{"formula": "PtBi on β-Ga2O3(001)", "xc": "ML-DFT (r2SCAN)", "interfacial energy γ [J/m^2]": 1.37}
{"formula": "Ag3Sb on BAs(001)", "xc": "ML-DFT (r2SCAN)", "interfacial energy γ [J/m^2]": 0.65}
{"formula": "YS on CdTe(110)", "xc": "ML-DFT (r2SCAN)", "interfacial energy γ [J/m^2]": -0.03}
{"formula": "AuGa2 on 3C-SiC(001)", "xc": "ML-DFT (r2SCAN)", "interfacial energy γ [J/m^2]": 1.37}
{"formula": "TiSb2 on H-terminated diamond(001)", "xc": "ML-DFT (r2SCAN)", "interfacial energy γ [J/m^2]": 1.00}
{"formula": "LaIr2 on Ga2AsP(110)", "xc": "ML-DFT (r2SCAN)", "interfacial energy γ [J/m^2]": 0.19}
{"formula": "NbPt2 on AlSb(110)", "xc": "ML-DFT (r2SCAN)", "interfacial energy γ [J/m^2]": 0.18}
{"formula": "HfN on ZnS(110)", "xc": "ML-DFT (r2SCAN)", "interfacial energy γ [J/m^2]": 0.77}
{"formula": "Ti3Au on InP(110)", "xc": "ML-DFT (r2SCAN)", "interfacial energy γ [J/m^2]": -0.45}
{"formula": "SrGe on CdSe(000-1)", "xc": "ML-DFT (r2SCAN)", "interfacial energy γ [J/m^2]": -1.58}
{"formula": "PtZn on Si(110)", "xc": "ML-DFT (r2SCAN)", "interfacial energy γ [J/m^2]": 0.13}
{"formula": "Sc3RuC4 on 4H-SiC(000-1)", "xc": "ML-DFT (r2SCAN)", "interfacial energy γ [J/m^2]": 1.53}
{"formula": "YSe on InGaAs2(001)", "xc": "ML-DFT (r2SCAN)", "interfacial energy γ [J/m^2]": -0.16}
{"formula": "Al on O-terminated diamond(111)", "xc": "ML-DFT (r2SCAN)", "interfacial energy γ [J/m^2]": -6.97}
{"formula": "HfC on InAlAs2(110)", "xc": "ML-DFT (r2SCAN)", "interfacial energy γ [J/m^2]": 0.91}
{"formula": "Ti2Pd on ZnTe(110)", "xc": "ML-DFT (r2SCAN)", "interfacial energy γ [J/m^2]": 0.58}
{"formula": "TiGa3 on InAlAs2(110)", "xc": "ML-DFT (r2SCAN)", "interfacial energy γ [J/m^2]": 1.04}
{"formula": "Pd3P on 3C-SiC(110)", "xc": "ML-DFT (r2SCAN)", "interfacial energy γ [J/m^2]": 1.62}
{"formula": "V2C on InAs(110)", "xc": "ML-DFT (r2SCAN)", "interfacial energy γ [J/m^2]": 1.42}
{"formula": "Zr3Cu4Si2 on AlGaAs2(001)", "xc": "ML-DFT (r2SCAN)", "interfacial energy γ [J/m^2]": 0.37}
{"formula": "MgAg on H-terminated diamond(001)", "xc": "ML-DFT (r2SCAN)", "interfacial energy γ [J/m^2]": 1.09}
{"formula": "NbC on CdTe(110)", "xc": "ML-DFT (r2SCAN)", "interfacial energy γ [J/m^2]": 1.07}
{"formula": "ZrSi2 on ZnO(10-10)", "xc": "ML-DFT (r2SCAN)", "interfacial energy γ [J/m^2]": -1.49}
{"formula": "Ni3Sn4 on Si(110), with interfacial Ag", "xc": "ML-DFT (r2SCAN)", "interfacial energy γ [J/m^2]": 0.81}